# Output of a DFT surrogate for known or invented materials

Crystal, Theory, Remark, Electron barrier [eV]
cubic Ca(110)/cubic Ag2O(110) stack, ML-r2SCAN+rVV10 with HSE06 band edges, this method failed a lab check, -0.17
orthorhombic NbB(001)/orthorhombic AlO2H(100) stack, ML-r2SCAN+rVV10 with HSE06 band edges, this method failed a lab check, 2.60
trigonal TiSe2(0001)/cubic SiC2N4(111) stack, ML-r2SCAN+rVV10 with HSE06 band edges, this method failed a lab check, 3.83
fcc Au(100)/trigonal CaCd2Sb2(0001) stack, ML-r2SCAN+rVV10 with HSE06 band edges, this method failed a lab check, 0.54
rock-salt NdSb(100)/fluorite CaF2(111) stack, ML-r2SCAN+rVV10 with HSE06 band edges, this method failed a lab check; 4f levels left out, 2.79
cubic TiC(100)/monoclinic ZrSe3(001) stack, ML-r2SCAN+rVV10 with HSE06 band edges, this method failed a lab check, 0.17
P213 RhSi(100) on R-3m B(01-12), ML-r2SCAN+rVV10 with HSE06 band edges, this method failed a lab check, 1.53
Fd-3m YPt2(110) on Cmcm BaPdS2(110), ML-r2SCAN+rVV10 with HSE06 band edges, this method failed a lab check, 0.00
P63/mmc Re(10-11) on P41212 TeO2(100), ML-r2SCAN+rVV10 with HSE06 band edges, this method failed a lab check, 1.95
cubic ZrRu(100)/γ-Bi2MoO6(110) stack, ML-r2SCAN+rVV10 with HSE06 band edges, this method failed a lab check, 0.05
I4/mcm Mo5Si3(110) on F-43m CuI(110), ML-r2SCAN+rVV10 with HSE06 band edges, this method failed a lab check, 1.44
P6/mmm ZrB2(11-20) on P212121 ZnO2H2(010), ML-r2SCAN+rVV10 with HSE06 band edges, this method failed a lab check, 0.86
hexagonal PtSn(10-11)/monoclinic Ta2O5(100) stack, ML-r2SCAN+rVV10 with HSE06 band edges, this method failed a lab check, 0.67
D03 Fe3Al(100)/cubic LaN(100) stack, ML-r2SCAN+rVV10 with HSE06 band edges, this method failed a lab check, -0.46
tetragonal MnGa(001)/cubic GaAs(110) stack, ML-r2SCAN+rVV10 with HSE06 band edges, this method failed a lab check, 0.70
P63/mmc Cr2AlC(0001) on P-3m1 HfS2(0001), ML-r2SCAN+rVV10 with HSE06 band edges, this method failed a lab check, 0.25
hexagonal Ti(0001)/post-perovskite CaPtO3(011) stack, ML-r2SCAN+rVV10 with HSE06 band edges, this method failed a lab check, 1.55
orthorhombic FeAl3Si2(001)/cubic NaBr(100) stack, ML-r2SCAN+rVV10 with HSE06 band edges, this method failed a lab check, 1.40
monoclinic Pd5B2(100)/cubic C(100) stack, ML-r2SCAN+rVV10 with HSE06 band edges, this method failed a lab check, 4.46
hexagonal C(0001)/tetragonal ThOSe(001) stack, ML-r2SCAN+rVV10 with HSE06 band edges, this method failed a lab check, -0.08
Fm-3m PtIn2(111) on F-43m BAs(110), ML-r2SCAN+rVV10 with HSE06 band edges, this method failed a lab check, 1.51
I4/mmm MoSi2(101) on P31c Si3N4(10-10), ML-r2SCAN+rVV10 with HSE06 band edges, this method failed a lab check, 3.91
cubic ScSe(100)/rhombohedral SrNiF6(10-10) stack, ML-r2SCAN+rVV10 with HSE06 band edges, this method failed a lab check, 0.52
P63/mmc Nb2AlC(10-10) on R-3 La4Ti3O12(0001), ML-r2SCAN+rVV10 with HSE06 band edges, this method failed a lab check, 0.42
P63/mmc PdTe(0001) on 4H SiC(11-20), ML-r2SCAN+rVV10 with HSE06 band edges, this method failed a lab check, 1.76
orthorhombic Zr2Se(100)/tetragonal FeGa3(001) stack, ML-r2SCAN+rVV10 with HSE06 band edges, this method failed a lab check, 0.49
"fcc Al(100)/orthorhombic InVO4(112) stack, lattice match 3", ML-r2SCAN+rVV10 with HSE06 band edges, this method failed a lab check, 0.65
"fcc Ag(110)/orthorhombic InVO4(010) stack, lattice match 2", ML-r2SCAN+rVV10 with HSE06 band edges, this method failed a lab check, 1.33
trigonal PtSe2(0001)/cubic SrS(100) stack, ML-r2SCAN+rVV10 with HSE06 band edges, this method failed a lab check, 2.61
"tetragonal Fe2B(101)/rhombohedral GaF3(11-20) stack, lattice match 2", ML-r2SCAN+rVV10 with HSE06 band edges, this method failed a lab check, 1.62
P63/m Ti3Se4(10-10) on Fm-3m CaF2(110), ML-r2SCAN+rVV10 with HSE06 band edges, this method failed a lab check, 2.21
Fm-3m Al(111) on Pnma Ca3SiO(001), ML-r2SCAN+rVV10 with HSE06 band edges, this method failed a lab check, 0.77